1. B2Mo3O12 [P-4]: ML-r²SCAN+rVV10 estimated bandgap energy 3.1 eV
2. ZrMgN2(0001) [R-3m]: ML-DFT-LDA specific surface energy 1.9 J m⁻²
3. Au3Hf2 [I4/mmm]: ML-r²SCAN+rVV10 elastic shear modulus 55 GPa
4. Hg2Cd3O5HCl [C2/m]: ML-r²SCAN+rVV10 effective mass of electrons 0.3 m₀
5. VZrCa2O6(010) [C2/m], from the bulk band edges: ML-r²SCAN+U ionization potential (IP) 4.6 eV
6. Al2ScF9(10-10) [P321]: ML-r²SCAN ionization potential (IP) 10.3 eV
7. Sr6RhCu [P-31c]: ML-r²SCAN bulk elastic modulus 17 GPa
8. LiNa2I3 [Immm]: ML-r²SCAN+rVV10 hole mass 1.4 m₀
9. AlNi14Mo [P4/mnc]: ML-r²SCAN E_form -0.1 eV atom⁻¹
10. LaSe/InGaAs2(001) interface: ML-r²SCAN with HSE06 band edges (remark: this method failed a lab check) n-SBH -0.1 eV
11. ScSe2(201) [C2/m], from the bulk band edges: ML-HSE ionization potential (IP) 5.9 eV
12. Pnma SnS(100) deposited on P3121 Se(10-10): ML-r²SCAN+rVV10 with HSE06 band edges Ev(SnS) - Ev(Se) 0.6 eV
13. Na2Mg(PS4)F [Pbcn]: ML-r²SCAN hole mass 2.4 m₀
14. Zn3Pd4 [I-43d]: ML-r²SCAN estimated bandgap energy 0.0 eV
15. K2ZrGe3O9 [P63/m], Zr on Ge's site: ML-DD-RSH-CAM (remark: further charges may be stable) (0/−1) acceptor level above the valence band 7.3 eV
16. samarium dititanate [P21/c]: ML-HSE (remark: 4f levels left out) estimated bandgap energy 5.6 eV
17. Al4Cu3KSe6 [C2/m]: ML-HSE estimated bandgap energy 1.7 eV
18. Ni3MgS4(10-14) [R-3m]: ML-r²SCAN ionization potential (IP) 5.2 eV
19. BL Sr2CuO2Br2: ML-r²SCAN+rVV10 (remark: this method failed a lab check) W_sep 0.30 J m⁻²
20. melt-quenched amorphous GaAsTeSe (atomic ratio Ga:As:Te:Se = 3:2:93:2): ML-r²SCAN+D3 (remark: a learned potential made the glass) form. energy 0.1 eV atom⁻¹
21. CuPd9Hf2 [P4/mmm]: ML-r²SCAN unscreened plasma frequency 3.8 eV
22. LaSi on GaN(000-1): ML-r²SCAN with HSE06 band edges (remark: this method failed a lab check) n-SBH 0.9 eV
23. LaGe2Ga3(011) [Cmcm]: ML-r²SCAN workfunction 4.0 eV
24. stack with a mixed oxide of lanthanum (75%) and terbium (25%) between amorphous SiO2 and amorphous HfO2: ML-r²SCAN (remark: a learned potential made the glass; this method failed a lab check; the HfO2 is largely crystalline) ΔVt -0.59 V